Estimates for ideal, clean interfaces

cubic indium phosphide (111)B with a trigonal zirconium ditelluride (0001) overlayer by surrogate r2SCAN+rVV10 (remark: this method failed a lab check: work of separation) → work of separation (WoS) 0.38 J/m^2
orthorhombic LaAsTe(001) with a trigonal AgScSe2(10-10) overlayer by surrogate r2SCAN+rVV10 → work of separation (WoS) 0.71 J/m^2
cubic indium arsenide (110) with a tetragonal InGaAs2(112) [zincblende (110)] overlayer by surrogate r2SCAN+rVV10 → work of separation (WoS) 1.4 J/m^2
rhombohedral barium hexafluorogermanate (10-10) with a cubic ZrRu(100) overlayer by surrogate r2SCAN+rVV10 (remark: this method failed a lab check: work of separation) → work of separation (WoS) 2.77 J/m^2